Crystal, Functional, φBn [eV]
Ru(0001) on Ti-ended CaTiO3(010) (orthorhombic perovskite structure), ML-r²SCAN+rVV10 with HSE06 band edges, 0.59